Estimated by a model fitted to DFT

Within estimated HSE06, oxygen replacing a hafnium atom paired with zirconium substituting for hafnium in monoclinic HfO2 is found to have a charge-conserving binding energy for O_Hf(-3) + Zr_Hf(0) → O_Hf–Zr_Hf(-3) of 0.29 eV.